Estimates for ideal, clean interfaces

| Crystal | Method | Remark | Result |
|---|---|---|---|
| Pt2Ge(10-10) on a Ti5Se4(110) substrate | estimated r2SCAN+rVV10 | - | interface separation energy 1.96 J m-2 |
| ZrPtGe(001) on a Ti2Se(010) substrate | estimated r2SCAN+rVV10 | - | interface separation energy 3.14 J m-2 |
| Zn(0001) on a tetragonal YSi2(001) substrate | estimated r2SCAN+rVV10 | - | interface separation energy 1.49 J m-2 |
| Ag(111)/X1 oxyorthosilicate-type La2SiO5(100) interface | estimated r2SCAN+rVV10 | this method failed a lab check: a work of adhesion's change between two substrates | work of interfacial separation per unit area 0.75 J m-2 |
| ThTe(100) on a BiCuS2(001) substrate | estimated r2SCAN+rVV10 | this method failed a lab check: work of separation | interface separation energy 3.41 J m-2 |
| F-43m InP(110) on F-43m CuCl(110) | estimated r2SCAN+rVV10 | - | interface separation energy 0.6 J m-2 |
| Pnnm CuSe2(101) on P-6m2 NbN(10-10) | estimated r2SCAN+rVV10 | - | interface separation energy 0.44 J m-2 |
| Sr2Sn(001) on a Cu2CdSnS4(001) substrate | estimated r2SCAN+rVV10 | - | interface separation energy 1.32 J m-2 |